crystal & space group & system & method & remark & result \\
\hline
HfGa$_{3}$/β-Ga$_{2}$O$_{3}$ (001) & - & - & ML-r2SCAN with HSE06 band edges & this method failed a lab check & electron barrier 0.08 eV \\
BiAsSe glass (atomic ratio Bi:As:Se = 20:46:34) & - & - & ML-r2SCAN with HSE06's shift & a learned potential made the glass; this method failed a lab check & estimated Tauc gap 1.01 eV \\
Ca$_{5}$Si$_{3}$/3C-SiC (100) & - & - & ML-r2SCAN with HSE06 band edges & this method failed a lab check & electron barrier 0.46 eV \\
amorphous Al$_{2}$O$_{3}$/largely disordered Zr$_{3}$Rh interface & - & - & ML-r²SCAN & a learned potential made the glass & unrelaxed work of separation 3.91 J/m² \\
α-Li$_{3}$BO$_{3}$ & - & Ce$_{\mathrm{Li}}$ defect & ML-r2SCAN with HSE06 band edges & further charges may be stable & transition level above valence band (0/-1) 6.01 eV \\
Sr$_{2}$Sc$_{2}$O$_{5}$ (strontium scandium oxide) & Ima2 & - & ML-r²SCAN & - & electronic permittivity by r2SCAN 3.77 \\
amorphous La45Si33Al22 oxide & - & - & an ML model of a learned potential & - & density 4.48 g/cm³ \\
1L MoS$_{2}$ contacted by Cu$_{3}$Au (111) & - & - & ML-r2SCAN+rVV10 with HSE06 band edges & this method failed a lab check & electron barrier 0.50 eV \\
NaRhSi (sodium rhodium silicide) & Pnma & - & ML-r²SCAN & - & estimated band gap 0.00 eV \\
CdPuV$_{2}$O$_{8}$ (cadmium plutonium vanadium oxide) & C2/m & - & ML-r²SCAN & - & estimated band gap 1.22 eV \\
film of BaF$_{2}$ (111) [Fm-3m] on CaS (100) [Fm-3m] & - & - & ML-r2SCAN+rVV10 with HSE06 band edges & - & valence offset (film less substrate) -4.54 eV \\
monolayer Bi2Se3 on Cu(110) & - & - & ML-r2SCAN+rVV10 with HSE06 band edges & this method failed a lab check & electron barrier -0.81 eV \\
Fe-Mg-Co compound Fe$_{4}$Mg$_{3}$Co & P4/mmm & - & ML-r²SCAN & - & bulk modulus 93 GPa \\
Zn$_{0.3125}$Cd$_{0.25}$Mg$_{0.4375}$S/Cd$_{0.375}$Zn$_{0.625}$S heterojunction (substrate: GaAs(001)) & - & - & ML-HSE06 with spin–orbit coupling & this method failed a lab check & electron barrier from the first layer into the second -0.30 eV \\
SrGeSi3O9 & P-6c2 & (11-20) surface, from the bulk band edges & ML-r²SCAN & - & ionization energy 8.67 eV \\
Ti$_{11}$Nb$_{9.4}$Si$_{8.5}$Ta$_{2.5}$O$_{68.7}$ glass & - & - & ML-r2SCAN+rVV10 & a learned potential made the glass & density 3.87 g/cm³ \\
Co-Ag compound Co$_{3}$Ag & Pm-3m & - & ML-r²SCAN & - & mean linear thermal expansion at 300 K 14.6 ppm/K \\
Al$_{0.3125}$Ga$_{0.6875}$As$_{0.5625}$P$_{0.4375}$/Si$_{0.71875}$Ge$_{0.15625}$Sn$_{0.125}$ heterojunction (substrate: Ge(110)) & - & - & ML-HSE06 with spin–orbit coupling & this method failed a lab check & hole barrier from the first layer into the second -0.53 eV \\
Pm-3m PdCu3(100) on R-3m Cs2O(0001) & - & - & ML-r2SCAN+rVV10 with HSE06 band edges & this method failed a lab check & electron barrier 1.63 eV \\
Sc3RhInAl2Ge2 & Amm2 & - & ML-r²SCAN & - & estimated band gap 0.00 eV \\
ZnScBiS$_{4}$ (zinc scandium bismuth sulfide) & R3m & - & ML-r2SCAN, quasi-harmonic to first order & - & mean linear thermal expansion at 300 K by r2SCAN 9.5 10⁻⁶/K \\
Bi4Se & Cm & - & ML-r²SCAN & - & estimated band gap 0.00 eV \\
Na$_{5}$Pr$_{4}$Si$_{4}$O$_{16}$F & I-4 & V$_{\mathrm{Si}}$ defect & ML-r2SCAN with HSE06 band edges & further charges may be stable; 4f levels left out & transition level above valence band (0/-1) 2.65 eV \\
GaAsSe glass (atomic ratio Ga:As:Se = 37:20:43) & - & - & ML-r²SCAN & a learned potential made the glass & static dielectric constant 12.6 \\
Mg$_{2}$ZrO$_{4}$ (magnesium zirconium oxide) & C2/m & - & ML-r²SCAN & - & electronic permittivity by r2SCAN 3.29 \\
ScAl$_{3}$ (111) [Pm-3m]/CeO$_{2}$ (111) [Fm-3m] contact & - & - & ML-r2SCAN+rVV10 with HSE06 band edges & this method failed a lab check & electron barrier 0.77 eV \\
C$_{6}$H$_{12}$O & Pc & - & ML-r2SCAN+rVV10 & - & mean electron effective mass 2.49 m_e \\
SnSiTeSe glass (atomic ratio Sn:Si:Te:Se = 39:14:8:39) & - & - & ML-r2SCAN+rVV10 & a learned potential made the glass & density 4.94 g/cm³ \\
β-Ga$_{1.5}$In$_{0.5}$O$_{3}$/β-Ga$_{0.5}$Al$_{1.5}$O$_{3}$ heterojunction (substrate: β-Al$_{1.25}$In$_{0.25}$Ga$_{0.5}$O$_{3}$(010)) & - & - & an ML model of a dielectric-dependent hybrid with spin–orbit coupling & this method failed a lab check & hole barrier from the first layer into the second 0.24 eV \\
antifluorite Mg$_{2}$Si & - & Fe$_{\mathrm{i}}$ defect & an ML model of the study of a defect (r2SCAN, against HSE06's band edges) & further charges may be stable & defect's formation energy in mid-gap, under the growth that favours it 1.66 eV \\
Ba$_{9}$V$_{4}$P$_{2}$O$_{24}$ & R-3m & - & ML-r2SCAN+rVV10, quasi-harmonic to first order & - & mean linear thermal expansion at 300 K by r2SCAN 14.6 10⁻⁶/K \\
ZnHfWO$_{6}$ (zinc hafnium tungsten oxide) & P6$_{1}$ & W$_{\mathrm{i}}$ defect, at the allowed chemical potentials that minimize its formation energy & ML-r2SCAN with HSE06 band edges & further charges may be stable & formation energy with Fermi level in mid gap -1.38 eV \\